Estimated by a model fitted to DFT

C2/m Ni3Sn4(100) on Pm-3m NiAl(111) by ML-r²SCAN+rVV10 => work of separation 3.36 J/m²
R3m RbIO3(11-20) on top of R-3m KTbS2(10-14) by ML-r²SCAN+rVV10 => work of separation 0.44 J/m²
P42/mbc SeO2(100) on top of Fm-3m RbH(100) by ML-r²SCAN+rVV10 => work of separation 0.63 J/m²
Fm-3m YH2(111) on R-3m Sr2NBr(10-14) by ML-r²SCAN+rVV10 (remark: this method failed a lab check: work of separation) => work of separation 0.5 J/m²
Fm-3m Pt(110) on top of Fm-3m BaO(100) by ML-r²SCAN+rVV10 (remark: this method failed a lab check: work of separation) => work of separation 1.92 J/m²
P63mc AlN(10-10) on top of R-3m RbHoO2(0001) by ML-r²SCAN+rVV10 => work of separation 0.43 J/m²
Cmcm HfGe2(010) on top of Fd-3m YRh2(111) by ML-r²SCAN+rVV10 => work of separation 3.34 J/m²
Fm-3m BaF2(110) on top of Fm-3m Rb2PbCl6(110) by ML-r²SCAN+rVV10 => work of separation 0.17 J/m²
Fm-3m AcH2(110) on top of F-43m AlSb(110) by ML-r²SCAN+rVV10 (remark: this method failed a lab check: work of separation) => work of separation 1.53 J/m²
Pa-3 PdAs2(111) on top of Fddd TiGe2(001) by ML-r²SCAN+rVV10 => work of separation 2.36 J/m²
P4/mmm Sr2Nb5O9(001) on top of Pm-3m BaNbO3(111) by ML-r²SCAN+rVV10 => work of separation 1.93 J/m²
P63/mmc Pr(0001) on top of P42/mnm GeO2(100) by ML-r²SCAN+rVV10 (remark: this method failed a lab check: work of separation) => work of separation 3.08 J/m²